compound & space group & case & method & remark & result \\
\hline
Mg4Ta2O9 & C2/c & (11-1) surface, from the bulk band edges & ML-HSE06 hybrid DFT & - & VBM depth below vacuum 7.4 eV \\
Fm-3m ZrB12(110) on I41/amd HfSiO4(100) & - & - & ML-r²SCAN+rVV10 & this method failed a lab check & work of separation W_sep 1.6 J/m^2 \\